Surrogate-model predictions

Crystal, Symmetry, Case, Theory, Remark, Result
alpha-Al2O3, "R-3c, No. 167", potassium–vacancy complex (K_{Al}–V_{Al}), ML-DFT-HSE06, shallow levels aren't counted, trap depth Ec − Et (5-/3-) 4.91 eV
ZnO, P63mc, "Te migration by the interstitial mechanism, wurtzite, charge +4", ML-estimated DFT-r2SCAN, -, migration barrier 1.44 eV